Surrogate-model predictions (not first-principles results).

[ML-HSE06 with spin–orbit coupling] junction between InGaN (37.5% In) and AlGaN (87.5% Al) grown on GaN(0001) (remark: this method failed a lab check): electron barrier from the first layer into the second = 1.72 eV
[ML-HSE06 with spin–orbit coupling] junction between SiGe (34.375% Ge) and InGaAs (12.5% In) grown on Si0.4375Ge0.5625(001) (remark: this method failed a lab check): electron barrier from the first layer into the second = 0.19 eV
[ML-HSE06 with spin–orbit coupling] junction between GaAsSb (87.5% Sb) and In0.1875Al0.25Ga0.5625As0.25Sb0.75 grown on InP(001) (remark: this method failed a lab check): electron barrier from the first layer into the second = 0.02 eV
[ML-HSE06 with spin–orbit coupling] junction between InGaAs (87.5% In) and In0.3125Al0.6875As0.75Sb0.25 grown on InP(110) (remark: this method failed a lab check): electron barrier from the first layer into the second = 0.92 eV
[ML-HSE06 with spin–orbit coupling] Al0.75Ga0.25As/AlAs0.8125P0.1875 on GaAs(001) (remark: this method failed a lab check): electron barrier from the first layer into the second = -0.23 eV
[ML-HSE06 with spin–orbit coupling] In0.1875Ga0.8125As0.3125Sb0.6875/In0.125Al0.8125Ga0.0625As on GaSb(001) (remark: this method failed a lab check): electron barrier from the first layer into the second = 0.34 eV
[ML-HSE06 with spin–orbit coupling] junction between In0.375Al0.625As0.1875Sb0.8125 and In0.4375Al0.375Ga0.1875Sb grown on In0.8125Al0.1875Sb(001) (remark: this method failed a lab check): electron barrier from the first layer into the second = -0.08 eV
[ML-HSE06 with spin–orbit coupling] junction between InAlSb (25% In) and CdSSe (18.75% Se) grown on GaAs0.0625Sb0.9375(001) (remark: this method failed a lab check): electron barrier from the first layer into the second = -1.12 eV
[ML-HSE06 with spin–orbit coupling] junction between AlAsP (6.25% P) and Zn0.75Cd0.25Se0.9375Te0.0625 grown on ZnSe(001) (remark: this method failed a lab check): electron barrier from the first layer into the second = -0.34 eV
[ML-HSE06 with spin–orbit coupling] junction between AlGaAs (12.5% Al) and InAlAs (31.25% In) grown on GaAs(001) (remark: this method failed a lab check): electron barrier from the first layer into the second = 0.12 eV
[ML-HSE06 with spin–orbit coupling] junction between ZnCdTe (6.25% Zn) and CdTe grown on CdS0.0625Te0.9375(001) (remark: this method failed a lab check): electron barrier from the first layer into the second = -0.01 eV
[ML-HSE06 with spin–orbit coupling] In0.1875Al0.8125As/Zn0.625Cd0.375S on InP(110) (remark: this method failed a lab check): electron barrier from the first layer into the second = -0.69 eV
[ML-HSE06 with spin–orbit coupling] junction between GaAs and AlSb grown on In0.3125Ga0.6875Sb(001) (remark: this method failed a lab check): electron barrier from the first layer into the second = 1.35 eV
[ML-HSE06 with spin–orbit coupling] In0.8125Ga0.1875As/Hg0.0625Zn0.9375Se0.9375Te0.0625 on Hg0.5Mg0.5S(110) (remark: this method failed a lab check): electron barrier from the first layer into the second = 0.48 eV
[ML-HSE06 with spin–orbit coupling] junction between In0.3125Al0.6875As0.75P0.25 and GaAs grown on GaP(001) (remark: this method failed a lab check): electron barrier from the first layer into the second = 0.39 eV
[ML-HSE06 with spin–orbit coupling] junction between Zn0.0625Mg0.9375S0.6875Se0.3125 and GaAsSb (93.75% Sb) grown on GaAs(110) (remark: this method failed a lab check): electron barrier from the first layer into the second = -0.39 eV
[ML-HSE06 with spin–orbit coupling] junction between In0.3125Al0.625Ga0.0625P and SiGe (59.375% Ge) grown on In0.625Ga0.375P(001) (remark: this method failed a lab check): electron barrier from the first layer into the second = -0.14 eV
[ML-HSE06 with spin–orbit coupling] Al0.3125Ga0.6875As0.5625P0.4375/AlAs0.75P0.25 on AlAs(001) (remark: this method failed a lab check): electron barrier from the first layer into the second = -0.25 eV
[ML-HSE06 with spin–orbit coupling] Al0.6875Ga0.3125As0.3125Sb0.6875/GaAs0.5625Sb0.4375 on Al0.125Ga0.875Sb(001) (remark: this method failed a lab check): electron barrier from the first layer into the second = -0.79 eV
[ML-HSE06 with spin–orbit coupling] junction between InPSb (43.75% Sb) and Al0.875Ga0.125As0.4375Sb0.5625 grown on InSb(001) (remark: this method failed a lab check): electron barrier from the first layer into the second = 0.55 eV
[ML-HSE06 with spin–orbit coupling] In0.5625Al0.0625Ga0.375As/In0.6875Al0.0625Ga0.25As on InP(001) (remark: this method failed a lab check): electron barrier from the first layer into the second = -0.06 eV
[ML-HSE06 with spin–orbit coupling] junction between InGaAs (50% In) and In0.1875Al0.6875Ga0.125As grown on InP(001) (remark: this method failed a lab check): electron barrier from the first layer into the second = 0.76 eV
[ML-HSE06 with spin–orbit coupling] junction between In0.25Ga0.75As0.75P0.25 and Hg0.125Zn0.875S0.0625Se0.9375 grown on AlAs0.75P0.25(001) (remark: this method failed a lab check): electron barrier from the first layer into the second = -0.07 eV
[ML-HSE06 with spin–orbit coupling] CdS/In0.75Ga0.25P on In0.25Ga0.75As(001) (remark: this method failed a lab check): electron barrier from the first layer into the second = 0.40 eV